These calculated values have been blurred a little, so none is exact

## monoclinic ZrO2, complex of the N_O substitutional defect and an interstitial F atom at nearest-neighbour separation
approximate HSE06 results
remark: N_O–F_i(0) can rearrange into a lower defect; N_O–F_i can rearrange into a lower defect; the host may rearrange around F_i(0); F_i can rearrange into a lower defect
binding energy (positive if they attract) (between neutral defects): 1.93 eV

## 4H-SiC, nearest-neighbor pair of sulfur substituting for carbon and a P_C substitution
approximate HSE06 results
binding energy associated with P_C(+1) + S_C(+2) → P_C–S_C(+3): -1.11 eV

## polar orthorhombic HfO2, Sc at a site normally held by Hf with Al on the Hf sublattice as its nearest neighbour
approximate HSE06 results
remark: the host may rearrange around Al_Hf–Sc_Hf(0)
neutral-state association energy: 1.22 eV

## Hf0.5Zr0.5O2 in hafnia's polar orthorhombic form, with Hf and Zr in alternate (001) planes, Mg_Hf-Si_Hf pair
approximate HSE06 results
remark: the host may rearrange around Mg_Hf–Si_Hf(0)
binding energy (positive if they attract) (Mg_Hf(-1) + Si_Hf(+1) → Mg_Hf–Si_Hf(0)): 2.31 eV

## wurtzite AlN, Li_Al-Li_Al complex
approximate HSE06 results
remark: Li_Al–Li_Al(-4) may not be converged; Li_Al–Li_Al can rearrange into a lower defect
binding energy (positive if they attract) (Li_Al(-2) + Li_Al(-2) → Li_Al–Li_Al(-4)): -2.53 eV